The following values are all machine-learning estimates of the named functional's results, rather than calculations or measurements. Some random noise has been added.

The value we adopt for the surrogate HSE06 pairing energy (isolated neutral defects minus neutral pair, positive if bound) of the nearest-neighbour pair of Pt on the Si sublattice and one Sr atom in place of a host Si atom in SiGe, ordered as zinc blende (the real alloy is random) is 0.8 eV.
For a single Ge atom replacing Si in the interfacial region of Sc/Si(001) (remark: an idealized interface), the interface segregation energy expected from surrogate r2SCAN is -0.31 eV.
At the surrogate r2SCAN+rVV10 level, the relaxed interfacial work of separation for the CoAl(110)/TiSi2(001) (C54 structure) junction incorporating 0.21 ML of C (remark: this method has passed no lab check, and failed one on pairs that react) is 3.14 J/m2.
Modelling the Pd_i defect as a nearest neighbour of a single Cl interstitial in MoS2 (P63/mmc) with surrogate HSE06, one finds that the neutral complex binding energy is about 0.70 eV.
Surrogate HSE06 defect-pair binding energy for a defect pair in rutile GeO2 with one Sb atom in place of a host Ge atom next to one F atom in an interstitial position (remark: all defects neutral): 3.9 eV.
For the trap binding energy (last interstitial only, all species neutral, positive if trapped) of the defect in Si (Fd-3m) made by adding one Fe atom in an interstitial position to a vacant site bordered by two Ge in substitutional positions, surrogate HSE06 yields 3.53 eV.
Question: For the S_i defect paired with a single Cu interstitial at nearest-neighbour distance in AlAs (F-43m), what is the neutral complex binding energy in surrogate HSE06? Answer: 1.16 eV.
The surrogate r2SCAN film-substrate work of separation (including relaxation, with the impurity remaining on the surface where it is more stable) for Ca-ended CaSnO3(010) (orthorhombic perovskite structure) coated with Ag(111), with B at an areal density of 9.6 nm^-2 at the boundary (remark: not checked against measurements) is about 1.0 J/m2.
Going by surrogate r2SCAN, the work of adhesion (energy per area to part the interface into relaxed surfaces, leaving the impurity where the energy is lower) for LaAlO3(10-14) (rhombohedral perovskite structure) coated with W(110), with 1.2e15 Mn atoms per square centimetre at the boundary (remark: not checked against measurements) should be about 1.72 J/m2.
The surrogate r2SCAN data give the segregation energy for substitutional C on the Ge site at the Ge(001) face beneath a layer of amorphous La0.6Al0.4O1.5 (remark: an idealized interface; a learned potential made the glass) as -1.4 eV.
The surrogate r2SCAN prediction for the solute segregation energy (energy with the dopant at its preferred interface site less that with it in the semiconductor) of S on the Ge sublattice at the Hf5Sn3/Ge(001) interface (remark: an idealized interface) is -3.7 eV.
